Properties predicted by machine learning for known or invented materials (not simulated directly):

Crystal; Symmetry; Functional; Static dielectric constant
C12H8Br2O; #37; ML-r²SCAN, with HSE06's ε∞; 3.78
Ca3Ga4O9; #35; ML-r²SCAN; 10.8
Ba4Ta2O9; #1; ML-r²SCANh; 19.5
NaAlGe2O6; #15; ML-r²SCAN0; 8.0
Cu2CoSiO5; #12; ML-r²SCAN0; 7.9
GeBeO3; #148; ML-r²SCAN and r²SCAN+rVV10; 10.3
Li3Al7O14; #9; ML-r²SCAN+U and HSE06; 9.7
Sr2MgBiSb; #36; ML-r²SCANh; 15.1
TlGdTi2O6; #26; ML-r²SCAN and HSE06; 55.0
PdPtF6; #148; ML-r²SCAN; 5.43
Na2Nb2SnTeMo2O17; #14; ML-r²SCANh; 23.9
MgIn2SnN4; #82; ML-r²SCAN; 11.6
Li8Fe7CoTe8S8; P42nm; ML-r²SCAN and r²SCAN+rVV10; 11.6
Tl2CuVSe4; #15; ML-r²SCAN; 21.0
SrLaAsSe; #160; ML-r²SCAN and r²SCAN+rVV10; 18.0
Ca2NiF6; #139; ML-r²SCAN+U and HSE06; 8.6
FeNb2O6; P42/mnm; ML-r²SCAN+U and HSE06; 51.1
CuCdScS3; #160; ML-HSEsol; 13.1
BaPb2Se3; #71; ML-r²SCAN and r²SCAN+rVV10; 79
NiMn2(SbO4)3; #2; ML-r²SCAN+U and HSE06; 13.1
Na4GeO4; P-1; ML-r²SCAN; 6.17
NaNH2; #82; ML-r²SCAN; 5.68
Ra3P2; #12; ML-r²SCAN and r²SCAN+rVV10; 20.9
Ac5Mo2O12; #1; ML-r²SCAN+U and HSE06; 17.6
NaLi3BaB6O12; R-3; ML-r²SCAN; 6.9
Be4ThN4; #12; ML-r²SCAN; 21.7
Y2ZnTiO6; #14; ML-HSE; 28.7
NiHfO3; #161; ML-PBE0; 15.5
ZnSb2F8; C2/m; ML-r²SCAN and r²SCAN+rVV10; 12.6
Tl3SbTeS2; #8; ML-r²SCAN and r²SCAN+rVV10; 36.6
MgNiFe4O8; #12; ML-r²SCAN+U and HSE06; 13.0
Na2Be2Sn2GeTe7; P21; ML-r²SCAN+rVV10; 24.9